ML-r2SCAN+rVV10 gives Pmmm KAuO2(011) on P-4m2 InGaSb2(100) [zincblende (110)] (remark: this method failed a lab check) a work of separation of 0.65 J/m².